Crystal, Space group, Functional, Result
Bi2RuO7, "P4/mmm, #123", ML-r2SCAN+rVV10, spin polarization ratio at the Fermi energy (absolute value) 0.5 %
Al8SbP7, "F-43m, #216", ML-DFT (r2SCAN), conduction-band density-of-states effective mass 0.59 m_0
La3IrY3, I4132, ML-r2SCAN+rVV10, R at λ = 633 nm 57.3 %
Mg3TaNb2N6, "C2/m, #12", ML-DFT (r2SCAN), reflectance trough wavelength 611 nm
C2Ag2O4Pb, "P2_12_12_1, #19", ML-DFT (r2SCAN), non-SOC r2SCAN band gap 2.64 eV
SrCaZrSnO6, "F-43m, #216", ML-DFT (r2SCAN), valence band DOS mass 5.5 m_0
CuNi3B2Pt11, P-3m1, ML-DFT (r2SCAN), "ħω_p,min 3.27 eV"
O2I2, "P6_3/m, #176", ML-r2SCAN with spin–orbit coupling, conduction-band spin-splitting constant α 0.0000 eV Å